These calculated values have been blurred a little, so none is exact

Formula  System  Method  Remark  (+/0) donor level above the valence band [eV]
monoclinic HfO₂  Si_Hf–Al_Hf  approximate HSE06  the host may rearrange around Al_Hf–Si_Hf(+1)  0.31